Q: What does an ML model of a learned potential give for amorphous As₁₆Se₂₆S₅₈ (at.%)?
A: The density is 2.93 g/cm³.

Q: What does an ML model of a learned potential give for amorphous In₄₄Si₁₁Sb₄Te₇Se₃₄ (at.%)?
A: The density is 5.16 g/cm³.